Approximate values from a learned model (not calculations).

When TiPtAs in Cmcm is calculated with ML-r2SCAN, quasi-harmonic to first order, the αV/3 at 300 K (r2SCAN) is 10.8 ×10⁻⁶ K⁻¹.

When W0.64Ti0.36 glass is calculated with ML-r2SCAN meta-GGA (remark: a learned potential made the glass), the energy of formation ΔEf is 0.26 eV atom⁻¹.

When the (0001) surface of La2AlCu3TeSe2 in P-31m is calculated with ML-r2SCAN+rVV10, the specific surface energy is 0.48 J/m^2.

We ran ML-HSE06 with spin–orbit coupling on GaSb/In0.5Al0.5As0.5Sb0.5 on GaSb(110) (remark: this method failed a lab check) and found that its conduction-band offset (In0.5Al0.5As0.5Sb0.5 minus GaSb) is -0.08 eV.